Estimates, from a fitted model

Table. ML-estimated bulk modulus [GPa].
Zn3Fe2S6, 62
Ca2.99Mg0.01Fe1.96Ga0.04Si3O12, 156
Sr2Ca2CoSe2O2 [I4/mmm], 58
MnRhNi, 160
CoRh9 [No. 65], 259
Ti2GaO, 165
KBr0.23F0.77, 26.6
CrAs2, 121
B0.67C0.22N0.78, 128
KEu(CoAs)4, 47.0
CoBiIO2, 42.0
K(OsSb3)4, 100
Gd5Al3, 54
BaFeCl5, 23.5
Y(AgSe)3, 55
Bi0.13Ir2O7Y1.87, 201
Mg0.85Mn0.15O2H2, 47.5
Mn3Si2Sb6 [P-31c], 53
Sn21Ir8, 126
La3Cr4Sn4, 64
Ta0.3W0.7B, 342
TaTiAlCdO7, 145
ZrSnS, 110
Ge2Ru, 169